Machine-learned estimates follow: all values approximate what the named method would give, and none is a calculation or measurement. Some random noise has been added.

In the case of NiAl(110) deposited over an amount of B equivalent to 0.12 ML on fluorite-structured CoSi2(111) (remark: not checked against measurements), the relaxed interfacial work of separation from ML-predicted r2SCAN is 2.0 J m⁻².
System: the Ag(001)/ZrO2(100) (polar orthorhombic hafnia type) boundary decorated with 9.7 atoms of Cl per square nanometre (remark: not checked against measurements); functional: ML-predicted r2SCAN; film-substrate work of separation (including relaxation, with the impurity remaining on the surface where it is more stable): 0.3 J m⁻².
For an overlayer of V(110) on rock salt-structured NaF(001) with 11.2 atoms of N per square nanometre at the buried interface (remark: not checked against measurements), we find the ML-predicted r2SCAN relaxed work of separation to be about 0.56 J m⁻².
This section concerns a layer of Ir(111) on a substrate of wurtzite-structured ZnO(10-10) with Cl impurities at 8.0e14 cm⁻² sandwiched between them (remark: this method failed a lab check: a work of adhesion's change between two substrates), whose relaxed separation work in ML-predicted r2SCAN+rVV10 is 0.40 J m⁻².
Within the ML-predicted r2SCAN approximation, the relaxed work of separation for the Fe(110)/delafossite-structured PdCoO2(01-12) interface with 7.0 Cl atoms per square nanometre (remark: not checked against measurements) takes the value 0.02 J m⁻².
